Estimated by a model fitted to DFT

Calculations on NiAl(110) on Al2O3(0001) (corundum structure) with ML-predicted r2SCAN+rVV10 (remark: this method failed a lab check: a work of adhesion's change between two substrates) yield an ideal work of separation (W_sep) of 1.3 J/m^2.
Calculations on a rutile-type RuO2(110)/hexagonal Co(0001) junction with ML-predicted r2SCAN+rVV10 yield a separation work of 2.5 J/m^2.
Calculations on Im-3m Fe(100) on Pm-3m TbMg(110) with ML-predicted r2SCAN+rVV10 yield a separation work of 2.6 J/m^2.
With ML-predicted r2SCAN+rVV10, we obtain for a body-centered cubic Mo(100)/cubic NaF(100) junction (remark: this method failed a lab check: work of separation) a separation work of 1.4 J/m^2.
With ML-predicted r2SCAN+rVV10, we obtain for a face-centered cubic Ni(100)/tetragonal Ta5Si3(211) junction a separation work of 4.8 J/m^2.
Calculations on a cubic Ir(111)/cubic MgAu(100) junction with ML-predicted r2SCAN+rVV10 yield a separation work of 3.6 J/m^2.
With ML-predicted r2SCAN+rVV10, we obtain for a cubic Laves phase NdPt2(100)/face-centered cubic Pt(110) junction a separation work of 4.5 J/m^2.
With ML-predicted r2SCAN+rVV10, we obtain for a body-centered cubic Li(100)/trigonal GaAsO4(01-12) junction (remark: this method failed a lab check: work of separation) a separation work of 2.8 J/m^2.
Calculations on Ce(111) in contact with Ni2Si(100) with ML-predicted r2SCAN+rVV10 (remark: this method has passed no lab check, and failed one on pairs that react) yield an ideal work of separation (W_sep) of 3.4 J/m^2.
With ML-predicted r2SCAN+rVV10, we obtain for a monoclinic HfTe3(001)/cubic SrMg(111) junction a separation work of 1.4 J/m^2.
Calculations on a monoclinic Bi2O3(10-1)/orthorhombic SiS2(010) junction with ML-predicted r2SCAN+rVV10 yield a separation work of 0.2 J/m^2.
Calculations on an α-Ti3AlC2(0001)/body-centered cubic Na(100) junction with ML-predicted r2SCAN+rVV10 yield a separation work of 1.2 J/m^2.
Calculations on an α-Ta(110)/tetragonal MnPd(110) junction with ML-predicted r2SCAN+rVV10 yield a separation work of 4.3 J/m^2.
Calculations on Im-3m Ta(110) on Fm-3m RbCl(110) with ML-predicted r2SCAN+rVV10 (remark: this method failed a lab check: work of separation) yield a separation work of 0.5 J/m^2.
With ML-predicted r2SCAN+rVV10, we obtain for a cubic Ir(110)/rhombohedral YOF(0001) junction (remark: this method failed a lab check: work of separation) a separation work of 0.6 J/m^2.
With ML-predicted r2SCAN+rVV10, we obtain for Fm-3m ZrN(100) on P4/mmm MnPt(101) a separation work of 2.2 J/m^2.
With ML-predicted r2SCAN+rVV10, we obtain for AgMg(110) on ReB2(10−10) (rhenium diboride structure) (remark: this method has passed no lab check, and failed one on pairs that react) an ideal work of separation (W_sep) of 3 J/m^2.
With ML-predicted r2SCAN+rVV10, we obtain for R-3m Y2C(10-14) on Cmcm ScGe2(010) a separation work of 3.1 J/m^2.
Calculations on a cubic TbNiSb(100)/cubic BaS(100) junction with ML-predicted r2SCAN+rVV10 yield a separation work of 1.3 J/m^2.
With ML-predicted r2SCAN+rVV10, we obtain for a cubic LaN(100)/tetragonal BaO2(001) junction a separation work of 1.6 J/m^2.
Calculations on a cubic RuAl(100)/triclinic CaGe2O5(010) junction with ML-predicted r2SCAN+rVV10 (remark: this method failed a lab check: work of separation) yield a separation work of 1.8 J/m^2.
Calculations on a chalcopyrite-type ZnSnSb2(110)/cubic CdTe(110) junction with ML-predicted r2SCAN+rVV10 yield a separation work of 0.9 J/m^2.
Calculations on an α-W(111)/hexagonal NbN(10-10) junction with ML-predicted r2SCAN+rVV10 yield a separation work of 3.2 J/m^2.
Calculations on Pm-3m TiRe(110) on Fd-3m Ti2C(100) with ML-predicted r2SCAN+rVV10 yield a separation work of 4.3 J/m^2.